Surrogate-model predictions

estimated HSE06 run on zinc-blende CdTe, copper in place of one cadmium atom paired with strontium on the cadmium site (remark: shallow levels aren't counted) finished: transition level above valence band (0/-1) = 0.3 eV
ML-HSE06 run on diamond-cubic Ge, Cl on Ge's site next to N on Ge's site (remark: shallow levels aren't counted) finished: ε(+2/+1) − E_V = 0.44 eV
ML-predicted HSE06 run on beta-Si3N4 in P63/m, Zn at a site normally held by Si next to Ga substituting for Si finished: pair binding energy at total charge -3 = -1.31 eV
ML-estimated HSE06 run on α-GaN, P on N's site next to W on Ga's site (remark: shallow levels aren't counted) finished: ε(+3/+2) − E_V = 1.16 eV
estimated HSE06 run on ZrSiO4 in I41/amd, nearest-neighbour pair of Mo substituting for Zr and a vacancy left by a missing Zr atom finished: fixed-charge binding energy (q = +2) = -0.03 eV
ML-HSE06 run on rock-salt MgO, complex of beryllium substituting for magnesium and germanium on the magnesium site finished: binding energy (positive if they attract) (between neutral defects) = 0.72 eV
ML-predicted r2SCAN run on Nb, vacancy-mediated Y_Nb (V_Nb partner), bcc finished: migration barrier = 1.14 eV
estimated HSE06 run on diamond, Cr interstitial next to a Na atom at an interstitial site finished: energy gain upon Cr_i(0) + Na_i(+1) → Cr_i–Na_i(+1) = 1.2 eV